MgSe0.5625S0.4375/AlP0.1875As0.8125 heterojunction, pseudomorphic on GaAs(001); ML-HSE06 + SOC (remark: this method failed a lab check); hole barrier from the first layer into the second -1.56 eV
AlP0.75As0.25/Ga0.75Al0.25As heterojunction, pseudomorphic on AlAs(110); ML-HSE06 + SOC (remark: this method failed a lab check); hole barrier from the first layer into the second -0.67 eV
AlAs0.0625Sb0.9375/In0.375Al0.625As0.4375Sb0.5625 on GaSb(110); ML-HSE06 + SOC (remark: this method failed a lab check); hole barrier from the first layer into the second 0.05 eV
Mg0.875Hg0.125S/AlP heterojunction, pseudomorphic on In0.1875Al0.8125P(001); ML-HSE06 + SOC (remark: this method failed a lab check); hole barrier from the first layer into the second -1.16 eV
Ge/In0.25Al0.75As0.875Sb0.125 heterojunction, pseudomorphic on Si(001); ML-HSE06 + SOC (remark: this method failed a lab check); hole barrier from the first layer into the second 0.67 eV
Ga0.0625Al0.9375P/Ge0.03125Si0.96875 heterojunction, pseudomorphic on Si0.5Ge0.5(001); ML-HSE06 + SOC (remark: this method failed a lab check); hole barrier from the first layer into the second -0.72 eV
Ge/AlSb on GaAs(001); ML-HSE06 + SOC (remark: this method failed a lab check); hole barrier from the first layer into the second -0.03 eV
Zn0.5625Cd0.4375Se0.375Te0.625/In0.6875Ga0.3125As0.75Sb0.25 heterojunction, pseudomorphic on InP(001); ML-HSE06 + SOC (remark: this method failed a lab check); hole barrier from the first layer into the second -0.48 eV